Surrogate-model predictions

Calculations on tetragonal CrO2(100) on top of rock-salt NiO(100) with estimated r2SCAN+rVV10 (remark: this method failed a lab check: work of separation) yield an interfacial work of separation of 1.19 J m-2.

With estimated r2SCAN+rVV10, we obtain for I4/mmm ZrAl3(001) on R-3m CdCl2(0001) (remark: this method failed a lab check: work of separation) an interfacial work of separation of 0.27 J m-2.

Calculations on cubic Ir(110) on top of cubic SrPd2(111) with estimated r2SCAN+rVV10 yield an interfacial work of separation of 3.01 J m-2.

With estimated r2SCAN+rVV10, we obtain for body-centered cubic Na(100) on top of orthorhombic CaAg(001) an interfacial work of separation of 0.79 J m-2.

With estimated r2SCAN+rVV10, we obtain for the Y2SiO5(001)–Zr(0001) interface (remark: this method failed a lab check: a work of adhesion's change between two substrates) an interfacial work of separation of 1.71 J m-2.

Calculations on β-Co(111) on top of monoclinic Ni3Sn4(001) with estimated r2SCAN+rVV10 yield an interfacial work of separation of 2.9 J m-2.

Calculations on cubic AlAs(100) on top of sulvanite-type Cu3VSe4(100) with estimated r2SCAN+rVV10 yield an interfacial work of separation of 1.19 J m-2.

Calculations on the Si-terminated RuSi(111)–Pb(001) interface with estimated r2SCAN+rVV10 (remark: this method has passed no lab check, and failed one on pairs that react) yield an interfacial work of separation of 1.36 J m-2.

Calculations on TiSi2(001) (Cmcm) on top of trigonal BaMg2P2(10-11) with estimated r2SCAN+rVV10 (remark: this method failed a lab check: work of separation) yield an interfacial work of separation of 1.04 J m-2.

Calculations on monoclinic Ta2Te3(20-1) on top of tetragonal SrCu2O2(100) with estimated r2SCAN+rVV10 (remark: this method failed a lab check: work of separation) yield an interfacial work of separation of 0.75 J m-2.

With estimated r2SCAN+rVV10, we obtain for L12 VRh3(100) on top of trigonal Si3N4(10-10) (remark: this method failed a lab check: work of separation) an interfacial work of separation of 3.57 J m-2.

Calculations on cubic AlAs(110) on top of cubic Y2Ti2O7(110) with estimated r2SCAN+rVV10 yield an interfacial work of separation of 0.94 J m-2.

With estimated r2SCAN+rVV10, we obtain for orthorhombic KAuO2(001) on top of orthorhombic AlGaN2(010) [wurtzite (10-10)] an interfacial work of separation of 0.39 J m-2.

Calculations on orthorhombic KO(111) on top of rhombohedral NiBr2(0001) with estimated r2SCAN+rVV10 yield an interfacial work of separation of 0.31 J m-2.

Calculations on B32 LiGa(110) on top of tetragonal Ta3B2(100) with estimated r2SCAN+rVV10 yield an interfacial work of separation of 2.76 J m-2.

Calculations on Fm-3m Rh2P(100) on P42/mnm CrO2(100) with estimated r2SCAN+rVV10 yield an interfacial work of separation of 2.41 J m-2.